tetragonal NaCa₅Cr₄Si₅O₂₄P (space group No. 120), V_O (q = 0) center, O-rich by ML-r2SCAN+U → defect formation energy 4.81 eV
leiteite ZnAs₂O₄, Li_Zn center, in the growth that favours it most by ML-r2SCAN+rVV10 with HSE06 band edges (remark: further charges may be stable) → formation energy with Fermi level in mid gap 0.47 eV
rhombohedral Bi (space group No. 166), dilute limit of Ag doping by ML-r2SCAN+rVV10 → heat of solution from its element 1.09 eV
triclinic W₂Ag₂In₂Zr₂S₁₃ (space group No. 2) by ML-r2SCAN+rVV10 → mean lattice thermal conductivity with one isotope of each element at 300 K by the Boltzmann equation in r2SCAN 1.16 W/(m K)